compound & space group & system & functional & remark & transition level below conduction band (+1/0) [eV] \\
\hline
orthorhombic CuInZrSe3 & Cmcm, #63 & substitutional vanadium impurity at the Zr site & ML-HSE06 & further charges may be stable & 1.0 \\
hexagonal Rb2Te2 & P6122, #178 & substitutional At impurity at the Te site & ML-DD-RSH-CAM & further charges may be stable & 1.1 \\
orthorhombic Na2TiO3 & Cmcm, #63 & substitutional Nb impurity at the Ti site & ML-HSE06 & further charges may be stable & 1.2 \\
tetragonal Ag2GaAlSe4 & I-4, #82 & substitutional Si impurity at the Al site & ML-r²SCAN+rVV10 with HSE06 band edges & further charges may be stable & 0.0 \\
triclinic HfTi3O8 & P-1, #2 & H at an interstitial site & ML-DD-RSH-CAM & further charges may be stable & 0.9 \\
rhombohedral AgLuO2 & R-3m, #166 & Ag self-interstitial & ML-HSE06 & further charges may be stable & 0.8 \\
trigonal Al5WO9 & P-3, #147 & H at an interstitial site & ML-r²SCAN with HSE06 band edges & further charges may be stable & 2.0 \\
cubic Mg3ZnSe4 & P-43m, #215 & substitutional Co impurity at the Zn site & ML-HSE06 & further charges may be stable & 3.0 \\
zircon-type ZrSiO4 & - & substitutional F impurity at the O site & ML-r²SCAN with HSE06 band edges & further charges may be stable & 1.1 \\
chalcopyrite-type CuPN2 & - & substitutional Mn impurity at the Cu site & ML-HSE06 & further charges may be stable & 0.2 \\
orthorhombic HgCdS2 & Pmn21, #31 & substitutional In impurity at the Cd site & ML-r²SCAN+rVV10 with HSE06 band edges & further charges may be stable & 0.0 \\
Sr2MnO4 & P4122 & Sb on Mn's site & ML-HSE06 & further charges may be stable & 0.6 \\
rhombohedral Sc6MoO12 & R-3, #148 & Sc monovacancy & ML-HSE06 & further charges may be stable & 2.4 \\
cubic Cd3MgSe4 & P-43m, #215 & Se self-interstitial & ML-HSE06 & further charges may be stable & 1.6 \\
orthorhombic barium zirconium sulfide & Pnma, #62 & H at an interstitial site & ML-DD-RSH-CAM & further charges may be stable & 0.0 \\
orthorhombic Ag3NbSe2S2 & Cmm2, #35 & substitutional Co impurity at the Nb site & ML-r²SCAN+rVV10 with HSE06 band edges & further charges may be stable & 2.3 \\